Estimates, from a fitted model

Columns: ML-estimated energy of formation [eV/at.]; ML-estimated hardness [GPa]; ML-estimated coefficient of thermal conductivity [W/(m K)]; ML-estimated atomic volume [Å³]
GdS$_{0.9}$Ga$_{0.1}$: -2.1 4.41 6.9 22.3
calcium diboride [I4/mmm, #139]: -0.38 14.9 51 12.94
NdZn$_{4}$: -0.37 3.37 19.2 18.75
LiNiN: -0.27 4.97 18.0 11.56
Rb$_{2}$NaLuCl$_{6}$ [Fm-3m, #225]: -2.4 0.61 1.00 29.2
Cu$_{1.8}$S$_{0.9}$Te$_{0.1}$: -0.25 1.16 0.90 15.80
Cs2CaCuCl6: -2.0 1.46 0.87 28.2
La5Sn3 [P63/mcm]: -0.80 2.36 1.19 33.6
YbCd$_{0.3}$Co$_{0.7}$O$_{2.968}$: -2.5 10.5 3.49 11.45
HfIn$_{3}$: -0.23 1.65 49.7 22.1
Be$_{2}$B$_{2}$O$_{5}$: -2.9 13.3 14.4 8.44
LiSb$_{2}$ [Imma, #74]: -0.30 2.01 8.1 25.3
Hf$_{2}$Lu$_{2}$O$_{7}$: -3.8 13.7 1.78 12.70
La2Te2O: -2.5 2.91 1.79 28.3
K$_{3}$Ge$_{4}$: -0.24 1.85 1.17 30.6
CrN2: -0.38 26.4 56 7.92
Er3Ta2 [P42/mnm]: -0.01 2.11 5.8 25.0
lutetium monogermanide: -0.9 4.33 21.6 21.1
Cs$_{3}$Li$_{2}$AuCl$_{8}$: -1.7 0.99 0.57 28.4
TePt$_{3}$: -0.13 2.52 12.0 17.56
RbIK$_{2}$F$_{2}$: -2.5 0.307 1.03 27.3
Zn$_{2}$(CN$_{2}$)F$_{2}$: -1.2 3.70 2.09 12.26
FeCo$_{2}$ [P6$_{3}$/mmc, #194]: -0.07 1.97 106 11.53
Al2Cr: -0.16 5.1 13.1 14.32
MnNb3: -0.05 7.0 27.2 16.50
Ta$_{2}$H$_{0.8836}$F$_{0.0564}$: -0.17 7.6 27.1 13.17
LaFe$_{3}$ [R-3m, #166]: 0.00 4.11 6.9 17.06
KIF4: -2.0 0.83 0.81 18.49
Zn$_{0.76}$Mg$_{0.24}$O: -2.1 5.3 18.5 11.98
Te7Bi2Sn4: -0.30 0.55 0.65 32.3
Ti$_{3}$NiSO$_{10}$: -2.5 6.9 2.64 11.72
La$_{3}$Ga$_{11}$: -0.55 3.06 24.0 20.6